Crystal; Space group; System; Theory; Remark; Result
non-crystalline Si0.34Ta0.33Sc0.33O2; -; -; ML-HSE06; a learned potential made the glass; predicted E_g (with band tails) 5.12 eV
ML zirconium trisulfide/lead (100) interface; -; -; ML-r2SCAN+rVV10; -; unrelaxed work of adhesion 0.36 J/m²
rhombohedral molybdenum disulfide (0001) on rhombohedral NaErS2 (0001); -; -; ML-r2SCAN+rVV10 with HSE06 band edges; 4f levels left out; valence band offset ΔE_v (positive if lower in the substrate) -0.78 eV
bilayer Cu2I(OH)3; -; -; ML-r2SCAN+rVV10; this method failed a lab check; interfacial work of separation 0.606 J/m²
interface of sodium antimonate with strontium germanate, pseudomorphic on SrHf0.25Ti0.75O3(001); -; -; an ML model of a dielectric-dependent hybrid+SOC; this method failed a lab check; valence band offset ΔE_v (positive if lower in the second layer) -0.86 eV
AgGa3P2Se2; C2; temperature: 300; ML-r2SCAN; -; directionally averaged lattice thermal conductivity κ_l at room temperature for a monoisotopic composition (Peierls–Boltzmann equation, r2SCAN) 2.88 W m-1 K-1
Pa3Fe4Co8BiO24; R3; at T = 300 K; ML-r2SCAN+U; -; lattice contribution to thermal conductivity in the isotopically pure limit 3.8 W m-1 K-1
Dy2Y4MnAg2C6; C2/c; -; ML-r2SCAN; -; plasma frequency 1.77 eV
tetragonal calcium peroxide (001) on rhombohedral magnesium cyanamide (01-12); -; -; ML-r2SCAN+rVV10 with HSE06 band edges; -; valence band offset ΔE_v (positive if lower in the substrate) -0.44 eV
KBaCdPTe; Cmc21; -; ML-HSE06; -; predicted energy band gap 1.56 eV
magnesium metavanadate (MgV2O6); C2/m; H interstitial defect; ML-r2SCAN with HSE06 band edges; further charges may be stable; ε(+1/0) − E_v 2.64 eV
KErS2; R-3m; -; ML-r2SCAN and r2SCAN+rVV10; -; static k value 10.8
Ca3Co2O6; R-3c; (11-23) surface, from the bulk band edges; ML-r2SCAN; -; ionization potential 4.91 eV
ML bismuth oxychloride/palladium ditelluride interface; -; -; ML-r2SCAN+rVV10; -; unrelaxed work of adhesion 0.22 J/m²
CeAgTeS; R-3m; -; ML-r2SCAN+rVV10 and PBEsol; -; static k value 17.8
SrTa2Se6; P-31m; -; ML-r2SCAN+rVV10; -; m_e* 1.02 m0
Li2Bi2S3F2; C2/m; -; ML-r2SCAN+rVV10; -; hole effective mass 0.49 m0
Mg2CuSi5; P2/m; -; ML-r2SCAN; -; predicted energy band gap 0.00 eV
Hg4Pt8Se21S3; Pmm2; -; ML-PBEsol; -; rigidity modulus 21.9 GPa
crystalline TiWC2 on amorphous HfO2 with 4.5 O/nm² between them; -; -; ML-r2SCAN; a learned potential made the glass; unrelaxed W_sep 3.16 J/m²
ML tin monosulfide/ruthenium (0001) interface; -; -; ML-r2SCAN+rVV10 with HSE06 band edges; this method failed a lab check; n-SBH 0.82 eV
FeAuZn6; P4/mmm; -; ML-r2SCAN, from the Fermi surface; -; ⟨ħω_p⟩ 5.06 eV
interface of β-(Al0.125Ga0.875)2O3 with β-Al1.25In0.25Ga0.5O3, pseudomorphic on β-AlIn0.25Ga0.75O3(001); -; -; an ML model of a dielectric-dependent hybrid+SOC; this method failed a lab check; valence band offset ΔE_v (positive if lower in the second layer) 0.21 eV
MgSe2; R-3; -; ML-HSE06; -; predicted energy band gap 2.39 eV
amorphous Hf0.9P0.1O2.05 in contact with ML tungsten diselenide; -; -; ML-r2SCAN with hybrid band edges; "a learned potential made the glass; this method failed a lab check"; conduction band offset ΔE_c (positive if lower in the semiconductor) 1.55 eV
Y2Hf3Ga3Ru4(112) surface; P4/mmm; -; ML-r2SCAN; -; workfunction 3.82 eV
Mg2CaO4; Imma; -; ML-r2SCAN+U; -; bulk modulus 121 GPa
Fm-3m ThSe(100) on P42/nmc HfO2(001); -; -; ML-r2SCAN+rVV10; this method failed a lab check; separation work 1.32 J/m²
AgB26N27(010) surface; Cm; -; ML-r2SCAN; -; ionization potential 5.08 eV
ML α-In2Se3 (octahedral indium down)/palladium ditelluride interface; -; -; ML-r2SCAN+rVV10; -; unrelaxed work of adhesion 0.33 J/m²
bismuth oxide (−101)/gallium (010) interface; -; -; ML-r2SCAN+rVV10 with HSE06 band edges; -; n-SBH 1.32 eV
Y3La on amorphous Al2O3 with 4.5 O/nm² between them; -; -; ML-r2SCAN; a learned potential made the glass; unrelaxed W_sep 3.46 J/m²